## InxGa1−xSb (x = 0.625)–GaSb heterointerface on GaAs(001)
ML-HSE06 with spin–orbit coupling results
remark: this method failed a lab check
valence band offset (In0.625Ga0.375Sb relative to GaSb): 0.22 eV

## Hg0.0625Zn0.6875Cd0.25Se–In0.25Al0.75As0.375Sb0.625 heterointerface on InP(001)
ML-HSE06 with spin–orbit coupling results
remark: this method failed a lab check
valence band offset (Hg0.0625Zn0.6875Cd0.25Se relative to In0.25Al0.75As0.375Sb0.625): -1.13 eV

## MgSe–CdS1−xTex (x = 0.1875) heterointerface on InP(001)
ML-HSE06 with spin–orbit coupling results
remark: this method failed a lab check
valence band offset (MgSe relative to CdS0.8125Te0.1875): -0.85 eV

## InxAl1−xSb (x = 0.25)–Al0.25Ga0.75As0.0625Sb0.9375 heterointerface on InP(001)
ML-HSE06 with spin–orbit coupling results
remark: this method failed a lab check
valence band offset (In0.25Al0.75Sb relative to Al0.25Ga0.75As0.0625Sb0.9375): -0.09 eV

## Hg0.3125Mg0.6875Se0.75Te0.25–MgSe heterointerface on InP(001)
ML-HSE06 with spin–orbit coupling results
remark: this method failed a lab check
valence band offset (Hg0.3125Mg0.6875Se0.75Te0.25 relative to MgSe): 1.10 eV

## GaAs1−xSbx (x = 0.3125)–GaAs1−xPx (x = 0.1875) heterointerface on AlAs0.5625Sb0.4375(001)
ML-HSE06 with spin–orbit coupling results
remark: this method failed a lab check
valence band offset (GaAs0.6875Sb0.3125 relative to GaAs0.8125P0.1875): 0.18 eV

## In0.4375Ga0.5625As0.625P0.375–Si1−xGex (x = 0.03125) heterointerface on GaAs(001)
ML-HSE06 with spin–orbit coupling results
remark: this method failed a lab check
valence band offset (In0.4375Ga0.5625As0.625P0.375 relative to Si0.96875Ge0.03125): 0.06 eV

## Hg0.1875Cd0.8125Se0.0625Te0.9375/Hg0.625Zn0.3125Cd0.0625Te on Hg0.1875Mg0.8125Te(001)
ML-HSE06 with spin–orbit coupling results
remark: this method failed a lab check
valence band offset (Hg0.1875Cd0.8125Se0.0625Te0.9375 relative to Hg0.625Zn0.3125Cd0.0625Te): -0.23 eV